Output of a DFT surrogate (not simulated directly)

compound & symmetry & case & method & remark & result \\
\hline
cubic VMnPtGa & F-43m, #216 & - & ML-HSE06 hybrid DFT & - & estimated band gap 0.00 eV \\
Fm-3m Au(111) on F-43m GaSb(110) & - & - & ML-r2SCAN+rVV10 & this method failed a lab check & ideal work of separation 1.30 J/m2 \\
crystalline HfZrN2 on an a-Al2O3 substrate, with 2 O/nm² at the interface & - & - & ML-r2SCAN meta-GGA & a learned potential made the glass; this method failed a lab check & WF_eff 3.90 eV \\
Sr2LuTaO6 & Fm-3m & - & ML-PBE0 & without LO-TO splitting & top zone-centre optical mode 880 1/cm \\
monoclinic KAgGeS3 & Pc, #7 & - & ML-r2SCAN meta-GGA & without LO-TO splitting & top zone-centre optical mode 427 1/cm \\
monoclinic Ca3AgAlP2Se2 & Cc, #9 & neutral selenium vacancy, Se-rich & ML-HSE06 hybrid DFT & - & energy of formation 3.95 eV \\
lanthanum silicon hafnium aluminum oxide glass (Si/(La+Si+Hf+Al) = 0.24, Hf/(La+Si+Hf+Al) = 0.12, Al/(La+Si+Hf+Al) = 0.08) & - & - & ML-r2SCAN+rVV10 & a learned potential made the glass & dens. 5.69 g/cc \\
orthorhombic GdYPdTe3 & Cmcm, #63 & - & ML-r2SCAN meta-GGA & - & effective mass (holes) 0.43 m₀ \\
orthorhombic Th2O(PO4)2 (dithorium oxide phosphate) & Cmce, #64 & - & ML-r2SCAN meta-GGA & without LO-TO splitting & top zone-centre optical mode 1179 1/cm \\
cubic Cs2B12H12 (caesium dodecaborate) & Fm-3, #202 & - & ML-r2SCAN meta-GGA & - & effective mass (holes) 14.2 m₀ \\
Ni(111) on top of Al-terminated 211 MAX-type Ta2AlC(0001) & - & - & ML-r2SCAN+rVV10 & this method failed a lab check & ideal work of separation 4.52 J/m2 \\
a-SiO2/a-HfO2 (oxide layer: 75% Dy + 25% Cs) & - & - & ML-r2SCAN meta-GGA & a learned potential made the glass; this method failed a lab check; the HfO2 is largely crystalline & Vt shift -0.739 V \\
non-crystalline Fe-B-Ta (21 at.% B and 12 at.% Ta, balance Fe) & - & - & ML-r2SCAN meta-GGA & a learned potential made the glass & dens. 9.16 g/cc \\
InAs/MgSe0.625Te0.375 heterojunction on a (001) GaSb substrate & - & - & ML-HSE06 + spin-orbit coupling & this method failed a lab check & conduction-band edge of MgSe0.625Te0.375 above that of InAs 1.50 eV \\
Ge0.96875Sn0.03125/Ge heterojunction on a (110) Ge substrate & - & - & ML-HSE06 + spin-orbit coupling & this method failed a lab check & valence-band edge of Ge0.96875Sn0.03125 above that of Ge 0.08 eV \\
tetragonal La3Cu6B3Se8S4 & I-4, #82 & substitutional nickel impurity at the lanthanum site, in the growth that favours it most & ML-r2SCAN with HSE06 band edges & further charges may be stable & defect formation enthalpy with the Fermi energy at midgap 1.20 eV \\
monolayer ZrS3 in contact with Au(100) & - & - & ML-r2SCAN+rVV10 & - & unrelaxed work of separation W_sep 0.63 J/m2 \\
monolayer ZrSe2 in contact with TiC(100) & - & - & ML-r2SCAN+rVV10 with HSE06 band edges & this method failed a lab check & n-type SBH 0.25 eV \\
Nb3Ti on an a-HfSiO4 substrate, with 2 O/nm² at the interface & - & - & ML-r2SCAN meta-GGA & a learned potential made the glass & unrelaxed work of separation 2.21 J/m2 \\
(001)-oriented orthorhombic GaTeCl surface & Pbca, #61 & - & ML-r2SCAN+rVV10 & - & VBM depth below vacuum 6.96 eV \\
Zr2AlC & P63/mmc & - & ML-r2SCAN meta-GGA & - & average linear thermal expansivity at room temperature 6.8 ppm/°C \\
(01-12)-oriented rhombohedral K2MgCr2O8 surface & R-3m, #166 & from the bulk band edges & ML-r2SCAN meta-GGA & - & VBM depth below vacuum 7.45 eV \\
B-Se-Ga-Ti glass (29 at.% Se, 14 at.% Ga and 8 at.% Ti, balance B) & - & - & ML-r2SCAN with HSE06's shift & a learned potential made the glass; this method failed a lab check & estimated Tauc gap 1.89 eV \\
Zr5Ti5Mn2Co8 & P4/mmm & (113) surface & ML-r2SCAN meta-GGA & - & electron work function 3.77 eV \\
orthorhombic ZnSiN2 (zinc silicon nitride) & Pna2_1, #33 & (110) face, from the bulk band edges & ML-r2SCAN meta-GGA & - & VBM depth below vacuum 6.60 eV \\
monoclinic K2Y2TiS6 & C2/m, #12 & - & ML-r2SCAN+rVV10 & - & estimated band gap 1.52 eV \\
orthorhombic Sn3SbAsP & Immm, #71 & - & ML-r2SCAN+rVV10 & - & formation energy 0.01 eV per atom \\
hexagonal ZnO (zinc monoxide) & P6_3mc, #186 & hydrogen in an interstitial position & ML-r2SCAN with HSE06 band edges & further charges may be stable & (+/0) level relative to the valence band maximum 2.47 eV \\
(110)-oriented tetragonal CsMg2Au4 surface & P4/mmm, #123 & - & ML-r2SCAN meta-GGA & - & surface energy 0.46 J/m2 \\
crystalline Ti3ZrN4 on an a-SiO2 substrate & - & - & ML-r2SCAN meta-GGA & a learned potential made the glass; this method failed a lab check & WF_eff 3.35 eV \\
amorphous Mg0.8Si0.2O1.2 on 4H-SiC & - & - & ML-r2SCAN with hybrid band edges & a learned potential made the glass; this method failed a lab check & electron barrier height 0.67 eV \\
orthorhombic Zn2AlO2N & Cmc2_1, #36 & substitutional magnesium impurity at the aluminum site & ML-HSE06 hybrid DFT & further charges may be stable & (+/0) level relative to the valence band maximum 0.28 eV \\